{"formula": "orthorhombic YIrB", "sg": "Cmce, No. 64", "xc": "ML-r²SCAN", "theoretical density [g/cm^3]": 9.8}